{"formula": "Sr3SnV12O32", "sg": "Cm", "xc": "ML-r2SCAN+U", "bulk modulus [GPa]": 67}